Estimates, from a fitted model

For each compound: ML-estimated lattice constant a [Å]; ML-estimated thermal conductivity κ [W/(cm K)]; ML-estimated Debye temperature [K]; ML-estimated melting temperature T_m [K]; ML-estimated highest optical phonon frequency [cm⁻¹]
Fm-3m Li$_{6}$CoBr$_{8}$, 8.99 0.0108 230 737 268
P4/nmm CeGeOs, 4.256 0.0416 230 1887 249
Fd-3m Yb$_{2}$Zr$_{2}$O$_{7}$, 10.16 0.0251 500 2537 748
Fm-3m Ca$_{2}$LaSbO$_{6}$, 6.72 0.0246 470 2304 720
P2$_{1}$3 BiSi, 5.901 0.089 170 784 399
R-3m Sm$_{2}$TeI$_{2}$, 4.484 0.0304 140 1357 169
Fd-3m K2HgC4O4, 10.10 0.0153 220 777 1925
PrIn8Si2.62Au2.38 (P4/mmm, no. 123), 5.133 0.173 200 908 282